Surrogate-model predictions

* trigonal SrMg$_{2}$Bi$_{2}$(0001) covered by cubic GeTe(110): estimated r2SCAN+rVV10 ideal work of separation 0.59 J/m2
* Cmcm ScGe2(010) on P21/c LaTaO4(001): estimated r2SCAN+rVV10 (remark: this method failed a lab check: work of separation) ideal work of separation 1.4 J/m2
* cubic ZnS(111)A covered by orthorhombic Cu$_{2}$GeTe$_{3}$(101): estimated r2SCAN+rVV10 (remark: this method failed a lab check: work of separation) ideal work of separation 0.69 J/m2
* rhombohedral perovskite-structured LaAlO$_{3}$(10$\bar{1}$0)–Ni(001) interface: estimated r2SCAN+rVV10 (remark: this method failed a lab check: a work of adhesion's change between two substrates) ideal work of separation 1.54 J/m2
* tetragonal IrO$_{2}$(100) covered by hexagonal Hf(0001): estimated r2SCAN+rVV10 ideal work of separation 6.58 J/m2
* Fm-3m KCl(100) on I-42m Cu2ZnSiTe4(001): estimated r2SCAN+rVV10 ideal work of separation 0.33 J/m2
* I4/mcm Zr2Si(101) on I4/mmm SrGa4(103): estimated r2SCAN+rVV10 ideal work of separation 2.32 J/m2
* tetragonal Ba$_{2}$CaWO$_{6}$(110) covered by tetragonal BaNb$_{4}$O$_{6}$(001): estimated r2SCAN+rVV10 (remark: this method failed a lab check: work of separation) ideal work of separation 2.66 J/m2
* P4/nmm ZrS(001) on Fd-3m Ge(100): estimated r2SCAN+rVV10 (remark: this method failed a lab check: work of separation) ideal work of separation 0.85 J/m2
* hexagonal Mg(0001) covered by cubic CoSi(110): estimated r2SCAN+rVV10 ideal work of separation 1.91 J/m2
* cubic LaZn(100) covered by cubic ZrN(100): estimated r2SCAN+rVV10 ideal work of separation 2.13 J/m2
* cubic MgRh$_{2}$O$_{4}$(100) covered by monoclinic NdSe$_{2}$(100): estimated r2SCAN+rVV10 ideal work of separation 2.36 J/m2
* cubic VRh$_{3}$(100) covered by cubic Au(100): estimated r2SCAN+rVV10 ideal work of separation 3.94 J/m2
* rhombohedral KNdS$_{2}$(0001) covered by trigonal MgI$_{2}$(0001): estimated r2SCAN+rVV10 ideal work of separation 0.19 J/m2
* P4/mmm Ba2Nb5O9(001) on Pm-3m TiTc(110): estimated r2SCAN+rVV10 ideal work of separation 2.18 J/m2
* orthorhombic AgCd$_{2}$GaS$_{4}$(100) covered by orthorhombic Ba$_{2}$ZnAs$_{2}$(010): estimated r2SCAN+rVV10 ideal work of separation 1.09 J/m2
* cubic CsPbF$_{3}$(110) covered by rhombohedral PtCoO$_{2}$(01$\bar{1}$2): estimated r2SCAN+rVV10 (remark: this method failed a lab check: work of separation) ideal work of separation 0.75 J/m2
* trigonal La$_{2}$O$_{2}$S(0001) covered by hexagonal MnAs(10$\bar{1}$1): estimated r2SCAN+rVV10 (remark: this method failed a lab check: work of separation) ideal work of separation 1.04 J/m2
* trigonal BaMg$_{2}$P$_{2}$(0001) covered by rhombohedral YI$_{3}$(0001): estimated r2SCAN+rVV10 ideal work of separation 0.27 J/m2
* In$_{2}$O$_{3}$(11$\bar{2}$0) (corundum type)–CuAu(101) interface: estimated r2SCAN+rVV10 (remark: this method failed a lab check: a work of adhesion's change between two substrates) ideal work of separation 1.19 J/m2
* monoclinic BiVO$_{4}$(11$\bar{1}$) covered by tetragonal RbAlF$_{4}$(100): estimated r2SCAN+rVV10 ideal work of separation 0.57 J/m2
* rhombohedral CsICl$_{2}$(10$\bar{1}$1) covered by W(110) (Im$\bar{3}$m): estimated r2SCAN+rVV10 (remark: this method failed a lab check: work of separation) ideal work of separation 1.98 J/m2
* Cmcm YGe3(010) on P21/c NdSe2(100): estimated r2SCAN+rVV10 (remark: this method failed a lab check: work of separation) ideal work of separation 1.45 J/m2
* tetragonal La$_{2}$O$_{2}$Te(103) covered by cubic TiRu(100): estimated r2SCAN+rVV10 (remark: this method failed a lab check: work of separation) ideal work of separation 1.94 J/m2
* CuAu(101) on NiGe(011) (MnP structure): estimated r2SCAN+rVV10 (remark: this method has passed no lab check, and failed one on pairs that react) ideal work of separation 2.05 J/m2
* Ia-3 Y2O3(110) on Pm-3m SrMnO3(110): estimated r2SCAN+rVV10 ideal work of separation 1.44 J/m2
* hexagonal Hf$_{5}$Ge$_{3}$(0001) covered by orthorhombic ZrGe(001): estimated r2SCAN+rVV10 ideal work of separation 3.15 J/m2
* Pm-3m SrTl(100) on P6/mmm SrPd5(10-10): estimated r2SCAN+rVV10 ideal work of separation 2.85 J/m2
* hexagonal Ta$_{4}$AlC$_{3}$(0001) covered by cubic PdAs$_{2}$(100): estimated r2SCAN+rVV10 ideal work of separation 3.29 J/m2
* P21/m TaSe3(001) on P63/m Nb3S4(10-10): estimated r2SCAN+rVV10 ideal work of separation 1.6 J/m2
* tetragonal CdSiAs$_{2}$(110) covered by tetragonal Ti$_{2}$N(111): estimated r2SCAN+rVV10 (remark: this method failed a lab check: work of separation) ideal work of separation 2.62 J/m2
* tetragonal HgCdTe$_{2}$(100) [zincblende (110)] covered by cubic C(111): estimated r2SCAN+rVV10 ideal work of separation 1.39 J/m2